Li2SnTe3 (lithium tin telluride) in Cc, monoclinic, vacancy-mediated Li self-diffusion, ion charge: 1, path: the easiest; ML-HSE06 on a learned potential's paths; migration barrier: 0.41 eV
NaCoGeO4 in P2/m, monoclinic, vacancy-mediated Na self-diffusion, ion charge: 3, path: the easiest; ML-r2SCAN on a learned potential's paths; migration barrier: 0.73 eV
LiSbP2O7 in C2, monoclinic, vacancy-mediated P self-diffusion, ion charge: 2, path: the easiest; ML-r2SCAN on a learned potential's paths; migration barrier: 1.92 eV
NbIr6Al5 in Immm, Nb migration by the vacancy mechanism, path: the easiest; ML-r2SCAN on a learned potential's paths; migration barrier: 2.55 eV
Ta6Nb4Al4Ir3Pd5 in Pmmm, orthorhombic, vacancy-mediated Ir self-diffusion, path: the easiest; ML-r2SCAN on a learned potential's paths; migration barrier: 2.91 eV
beryllium sulfide in P63mc, hexagonal, vacancy-mediated Be self-diffusion, ion charge: 2, path: the easiest; ML-HSE06 on a learned potential's paths; migration barrier: 1.51 eV
strontium aluminum tantalate in Fm-3m, cubic, vacancy-mediated Sr self-diffusion, ion charge: 2, path: the easiest; ML-HSE06 on a learned potential's paths; migration barrier: 4.25 eV
Mg2Al2O5 (magnesium aluminum oxide) in P3m1, trigonal, vacancy-mediated O self-diffusion, ion charge: 2, path: the easiest; ML-r2SCAN on a learned potential's paths; migration barrier: 1.14 eV
V5MoW9 in P4/mmm, V migration by the vacancy mechanism, path: the easiest; ML-r2SCAN on a learned potential's paths; migration barrier: 1.50 eV
strontium metaantimonate in P-31m, trigonal, migration of the O interstitial, path: the easiest; ML-r2SCAN on a learned potential's paths; migration barrier: 1.34 eV
BiSnTe3 (bismuth tin telluride) in P-31m, trigonal, migration of the Te interstitial, path: the easiest; ML-r2SCAN on a learned potential's paths; migration barrier: 0.36 eV
Cd6In2O (cadmium indium oxide) in Fm-3m, cubic, migration of the Cd interstitial, path: the easiest; ML-r2SCAN on a learned potential's paths; migration barrier: 0.10 eV